These calculated values have been blurred a little, so none is exact.

For a system consisting of InSe monolayer in contact with In(001), the approximate r²SCAN+rVV10 rigid work of separation is 0.01 J/m².
Within approximate r2SCAN, the energy of the lowest-lying structure found with net charge -3 and pair distance 4.2 Å, referenced to the closest pair for an yttrium atom occupying a hafnium lattice site complexed with a carbon atom occupying an oxygen lattice site in ordered Hf<sub>0.5</sub>Zr<sub>0.5</sub>O<sub>2</sub> (Pc, chemically ordered alloy) comes to about -0.54 eV.
Next is beryllium diffusing interstitially in bixbyite Y<sub>2</sub>O<sub>3</sub> (charge state +2), where approximate r2SCAN puts the E<sub>mig</sub> for 3D diffusion at about 2.1 eV.
We report the approximate HSE06 complex binding energy (positive means attraction) for neutral pair from neutral constituents for an yttrium atom occupying a zirconium lattice site complexed with a calcium atom occupying a zirconium lattice site in baddeleyite (ZrO<sub>2</sub>) (remark: the host may rearrange around Ca_Zr–Y_Zr(0); the host may rearrange around Ca_Zr(0)) as about 0.74 eV.
The approximate HSE06 functional places the (+/0) defect level above the top of the valence band for a missing nitrogen atom complexed with a calcium atom occupying a gallium lattice site in α-GaN at about 0.64 eV.
Turning to the hydrogen interstitial complexed with a lanthanum atom occupying a hafnium lattice site in baddeleyite-type HfO<sub>2</sub>, the approximate HSE06 complex binding energy (positive means attraction) for neutral pair from neutral constituents amounts to about 5.4 eV.
In the approximate r2SCAN description of boron sitting on aluminum or gallium sites where the Al<sub>0.5</sub>Ga<sub>0.5</sub>As layer meets the underlying GaAs(001) (0.78×10¹⁴ atoms/cm²), the energy of segregation to the interface from within Al<sub>0.5</sub>Ga<sub>0.5</sub>As is -0.1 eV.
System: the hydrogen interstitial complexed with an indium atom occupying a gallium lattice site in wurtzite GaN (P6<sub>3</sub>mc); functional: approximate HSE06; complex binding energy (positive means attraction) for (In<sub>Ga</sub>-H<sub>i</sub>)<sup>-</sup> formed from In<sub>Ga</sub><sup>0</sup> + H<sub>i</sub><sup>-</sup>: 0.1 eV.
